Surrogate-model predictions

| formula | system | functional | reaction energy gain for Si_O(-2) + Li_i(+1) → Si_O–Li_i(-1) [eV] |
|---|---|---|---|
| monoclinic HfO2 | nearest-neighbor pair of a Li_i interstitial and silicon on the oxygen site | ML-estimated HSE06 | 0.91 |